Learned estimates of DFT results for real and hypothetical materials.

## single-layer PdSe2/Ca2N
ML-r2SCAN+rVV10 with HSE06 band edges results
remark: this method failed a lab check
Schottky barrier to the conduction band: 0.94 eV

## single-layer PdS2/RhTe2
ML-r2SCAN+rVV10 with HSE06 band edges results
remark: this method failed a lab check
Schottky barrier to the conduction band: 0.96 eV

## single-layer MoSSe (S side down)/graphite
ML-r2SCAN+rVV10 with HSE06 band edges results
remark: this method failed a lab check
Schottky barrier to the conduction band: 0.21 eV

## single-layer PtSe2/Ag (110)
ML-r2SCAN+rVV10 with HSE06 band edges results
remark: this method failed a lab check
Schottky barrier to the conduction band: 0.70 eV

## monolayer MoTe2 on IrTe2
ML-r2SCAN+rVV10 with HSE06 band edges results
remark: this method failed a lab check
Schottky barrier to the conduction band: 0.87 eV

## monolayer PbI2 on Cu(100)
ML-r2SCAN+rVV10 with HSE06 band edges results
remark: this method failed a lab check
Schottky barrier to the conduction band: -0.16 eV

## single-layer phosphorene/TaN (100)
ML-r2SCAN+rVV10 with HSE06 band edges results
remark: this method failed a lab check
Schottky barrier to the conduction band: 0.36 eV

## monolayer WSSe (Se side down) on Fe(110)
ML-r2SCAN+rVV10 with HSE06 band edges results
remark: this method failed a lab check
Schottky barrier to the conduction band: 0.94 eV

## single-layer MoSSe (S side down)/HfTe2
ML-r2SCAN+rVV10 with HSE06 band edges results
remark: this method failed a lab check
Schottky barrier to the conduction band: 0.50 eV

## single-layer SnO/TiS2
ML-r2SCAN+rVV10 with HSE06 band edges results
remark: this method failed a lab check
Schottky barrier to the conduction band: 3.22 eV

## single-layer ZrS2/ZrSiS
ML-r2SCAN+rVV10 with HSE06 band edges results
remark: this method failed a lab check
Schottky barrier to the conduction band: 0.28 eV

## single-layer Sb2Te3/Fe (110)
ML-r2SCAN+rVV10 with HSE06 band edges results
remark: this method failed a lab check
Schottky barrier to the conduction band: -0.25 eV

## single-layer TiS3/Rh (100)
ML-r2SCAN+rVV10 with HSE06 band edges results
remark: this method failed a lab check
Schottky barrier to the conduction band: 0.12 eV

## single-layer GaS/MoSi2 (110)
ML-r2SCAN+rVV10 with HSE06 band edges results
remark: this method failed a lab check
Schottky barrier to the conduction band: 0.54 eV

## single-layer PtTe2/RuAl (110)
ML-r2SCAN+rVV10 with HSE06 band edges results
remark: this method failed a lab check
Schottky barrier to the conduction band: 0.96 eV

## monolayer MoS2 on Cu3Au(111)
ML-r2SCAN+rVV10 with HSE06 band edges results
remark: this method failed a lab check
Schottky barrier to the conduction band: 0.50 eV